{"compound": "PdNiIn", "space_group": "Pbcm", "method": "ML-r2SCAN", "reflectance at 450 nm [%]": 48.3}
{"compound": "cubic rubidium cadmium beryllium fluoride Rb2Cd2Be3F12", "space_group": "P2_13", "method": "ML-r2SCAN", "ZPE [meV/atom]": 59.2}
{"compound": "tetragonal Y2ThRu3 intermetallic", "space_group": "P4/mmm", "method": "ML-r2SCAN", "Fermi-surface rms average of v_F [×10⁵ m/s]": 7.19}
{"compound": "hexagonal LiGdGe30Se8Te24", "space_group": "P6_3/mmc", "method": "ML-r²SCAN+rVV10", "total magnetic moment per atom [μB/atom]": 0.085}